Properties predicted by machine learning for known or invented materials.

Within ML-DFT-r2SCAN, Ru₂Cu₄Sc₂Y₃C₃ (P4/mmm) is found to have an intraband plasma frequency of 3.4 eV. YHf2Ni9 (P4/mmm) was studied in ML-DFT-r2SCAN, where its intraband plasma frequency equals 3.1 eV. Within ML-DFT-r2SCAN, Al₄Zn₇Sr₃ (Cmcm) is found to have an intraband plasma frequency of 3.4 eV. Within ML-DFT-r2SCAN, Ir₂Zr₂Pr (I4/mmm) is found to have an intraband plasma frequency of 3.8 eV. BiLaBa (I4/mmm) was studied in ML-r2SCAN+rVV10, where its intraband plasma frequency equals 2.4 eV. Ag₂Co₂Ga₈Mg₁₀La (P4mm) was studied in ML-DFT-r2SCAN, where its intraband plasma frequency equals 3.9 eV. Mo₂SrO₆ (P1) was studied in ML-DFT-r2SCAN, where its intraband plasma frequency equals 2.3 eV. Within ML-DFT-r2SCAN, Ag₂LaSi₂ (I4/mmm) is found to have an intraband plasma frequency of 4.4 eV. Within ML-DFT-r2SCAN, IrYCaO₆ (P3̄1c) is found to have an intraband plasma frequency of 1.0 eV. Within ML-r2SCAN+rVV10, Mo₆InTe₆ (C2/m) is found to have an intraband plasma frequency of 1.4 eV. Within ML-DFT-r2SCAN, La₄Ga₂Cu₃As₇Pd₁₄ (P4₂/mnm) is found to have an intraband plasma frequency of 3.1 eV. Al₄Ag₄Mg₃ (Immm) was studied in ML-DFT-r2SCAN, where its intraband plasma frequency equals 5.8 eV. CuHf₂As₂ (P6₃/mmc) was studied in ML-DFT-r2SCAN, where its intraband plasma frequency equals 3.4 eV. NbTa₃NaK₃Se₁₂ (P4/mmm) was studied in ML-r2SCAN+rVV10, where its intraband plasma frequency equals 1.0 eV. IrZr₂Ge₂ (P4/mbm) was studied in ML-DFT-r2SCAN, where its intraband plasma frequency equals 2.8 eV. Within ML-DFT-r2SCAN, Ga₄Ag₃ (C2/m) is found to have an intraband plasma frequency of 6.8 eV. Within ML-DFT-r2SCAN, Ti3RhN (Cmcm) is found to have a r2SCAN plasma frequency of 2.8 eV. Within ML-DFT-r2SCAN, MgHfYS₄ (P3m1) is found to have an intraband plasma frequency of 2.4 eV. Within ML-DFT-r2SCAN, BaCa3Al8 (R3m) is found to have an intraband plasma frequency of 4.9 eV. Ba2CaFeO6 (Fm-3m) was studied in ML-r2SCAN+U, where its intraband plasma frequency equals 1.5 eV. Ga₂Au₃Cu₄ (C2/m) was studied in ML-DFT-r2SCAN, where its intraband plasma frequency equals 7.3 eV. Within ML-DFT-r2SCAN, Ga₂NiZn (Cmcm) is found to have an intraband plasma frequency of 5.9 eV. Within ML-DFT-r2SCAN, HfTi4Se8 (R-3m) is found to have an intraband plasma frequency of 2.4 eV. Ir₃Co₃AlSc₃ (P6₃/mmc) was studied in ML-DFT-r2SCAN, where its intraband plasma frequency equals 2.3 eV.